Output of a DFT surrogate for possibly hypothetical materials (not simulated directly).

We ran ML-r2SCAN meta-GGA on TlAsHfO6 (P-31c) and found that its longitudinal elastic wave velocity (vl) is 5.31 km s⁻¹.
When La₄Sb₂PSe (P2/m, No. 10) is calculated with ML-r²SCAN+rVV10, the longitudinal elastic wave velocity (vl) is 4.41 km s⁻¹.
When Ta₇W (R3̄m, No. 166) is calculated with ML-r2SCAN meta-GGA, the longitudinal elastic wave velocity (vl) is 4.26 km s⁻¹.
When CaSrS₂ (P4/mmm, No. 123) is calculated with ML-r²SCAN+rVV10, the longitudinal elastic wave velocity (vl) is 5.88 km s⁻¹.